Machine-learning estimates, not calculations

Q: What does surrogate r²SCAN+rVV10 give for body-centered cubic Nb(110) grown on anti-K2NiF4-type Ca4P2O(101) (remark: this method failed a lab check: work of separation)?
A: The work of separation (WoS) is 1.83 J/m².

Q: What does surrogate r²SCAN+rVV10 give for Fm-3m ErSb(100) on P63/mmc Li3P(10-10) (remark: this method failed a lab check: work of separation)?
A: The work of separation (WoS) is 0.63 J/m².